Surrogate-model predictions

Ca3PN(100) [Pm-3m] deposited on BaNiO3(11-20) [P6_3/mmc] by ML-estimated r²SCAN+rVV10 -> work of separation 1.8 J/m²